Compound, Space group, Method, Absolute DOS spin polarization at EF [%]
CoPt8 intermetallic, Immm, ML-r2SCAN meta-GGA, 18